# Surrogate-model predictions for known or invented materials

ML-r2SCAN+rVV10 with HSE06 band edges run on I41/amd YSi2(101) on P-4m2 CdZnTe2(100) [zincblende (110)] (remark: this method failed a lab check) finished: φBn = 0.74 eV